- AlSc4C2 (#63): ML-r²SCAN reflectance at 550 nm 43.9 %
- Sr2Al12GePd9W4 (#8): ML-r²SCAN reflectance at 550 nm 53.5 %
- PtAg15Zn2Y12Sr3 (#123): ML-r²SCAN reflectance at 550 nm 44.5 %
- CuAu3ZnAl (P21/m): ML-r²SCAN reflectance at 550 nm 70.0 %
- ZnAgZr3 (#11): ML-r²SCAN reflectance at 550 nm 56.8 %
- Ag6GaAl (R-3): ML-r²SCAN reflectance at 550 nm 72.8 %
- Pt5LaSi2 (#71): ML-r²SCAN reflectance at 550 nm 51.7 %
- PtCeSi2 (#63): ML-r²SCAN reflectance at 550 nm 48.4 %